Machine-learning estimates, not calculations

With surrogate HSE06, we obtain for interstitial Be and Fe at an interstitial site on neighbouring sites in monoclinic HfO2 (remark: shallow levels aren't counted) a ε(+3/+2) referenced to the valence band edge of 2.91 eV.